Estimated by a model fitted to DFT

Task: estimate the surrogate r²SCAN+rVV10 result for the Pm$\bar{3}$m ScRh$_3$(111)/Pm$\bar{3}$m NbRh$_3$(111) interface.
Answer: work of separation 5.26 J/m^2

Task: estimate the surrogate r²SCAN+rVV10 result for the Pm$\bar{3}$n V$_3$Sn(100)/Pm$\bar{3}$m TmMg(110) interface.
Answer: work of separation 2.76 J/m^2

Q: What does surrogate r²SCAN+rVV10 give for the Fm$\bar{3}$m PbS(100)/Pna2$_1$ BiInO$_3$(110) interface?
A: The work of separation is 0.55 J/m^2.

Task: estimate the surrogate r²SCAN+rVV10 result for the Fm$\bar{3}$m Ir(111)/F$\bar{4}$3m YPtSb(110) interface (remark: this method failed a lab check: work of separation).
Answer: work of separation 3.2 J/m^2

Task: estimate the surrogate r²SCAN+rVV10 result for R-3m RbLuSe2(0001) on R-3m KNdS2(0001).
Answer: work of separation 1.18 J/m^2

Task: estimate the surrogate r²SCAN+rVV10 result for the P6$_3$22 Ni$_3$N(0001)/Fm$\bar{3}$m Co(111) interface.
Answer: work of separation 4.33 J/m^2

Task: estimate the surrogate r²SCAN+rVV10 result for the Fm$\bar{3}$m K$_2$PdCl$_6$(111)/R3m InSe(0001) interface.
Answer: work of separation 0.24 J/m^2

Task: estimate the surrogate r²SCAN+rVV10 result for Pm-3m SrHg(100) on P63/mmc Lu(10-10).
Answer: work of separation 2.05 J/m^2